# Properties predicted by machine learning

Formula  Space group  Functional  Result
KSnP  P2/m, No. 10  ML-r2SCAN  shear modulus 18.9 GPa
Ag₈Sb  P6̄m2, No. 187  ML-r2SCAN  formation energy 0.05 eV/atom